Re₂Ti features an ML-estimated heat of formation of -0.36 eV/atom. Zn₂N₆ features an ML-estimated heat of formation of 0.44 eV/atom. SnSe₆O₅N₆ features an ML-estimated heat of formation of -0.13 eV/atom. TiNi₂Ge features an ML-estimated heat of formation of -0.55 eV/atom.